Estimated by a model fitted to DFT

Compound  Theory  Remark  Work of separation W_sep [J/m2]
F-43m NiMnSb(110) on Cmcm YGe(111)  ML-r2SCAN+rVV10  -  1.9
half-Heusler ZrCoBi (110)/cubic SnTe (100) junction  ML-r2SCAN+rVV10  -  1.38
Sb(0001) on Al-ended AlB2(0001) (aluminium diboride structure)  ML-r2SCAN+rVV10  this method has passed no lab check, and failed one on pairs that react  0.58
Co(0001) on TiB(210) (FeB structure)  ML-r2SCAN+rVV10  this method has passed no lab check, and failed one on pairs that react  4.61
fcc Pt (100)/antifluorite Ir2P (100) junction  ML-r2SCAN+rVV10  -  5.35
Fddd TiSi2(010) on P63/mmc AuSn(10-11)  ML-r2SCAN+rVV10  -  2.02
P4/nmm CaHI(001) on Fddd Sc2Te3(001)  ML-r2SCAN+rVV10  -  0.22
I41/amd WB(001) on P42/mmc PtS(110)  ML-r2SCAN+rVV10  this method failed a lab check: work of separation  2.28
TaN (10-11) (P-62m)/rhombohedral CaCN2 (01-12) junction  ML-r2SCAN+rVV10  this method failed a lab check: work of separation  1.13
cubic BaMoO3 (100)/half-Heusler LiAlSi (110) junction  ML-r2SCAN+rVV10  this method failed a lab check: work of separation  1.62
P63/mmc CrSb(10-10) on I4/mmm La2BiO2(103)  ML-r2SCAN+rVV10  -  0.77
triclinic Te3SeO8 (001)/orthorhombic TlI (010) junction  ML-r2SCAN+rVV10  -  0.23